Estimates, from a fitted model

Just to confirm, the room-temperature ML-estimated melting point of Pr26Ge9Ru8 is 1376 K.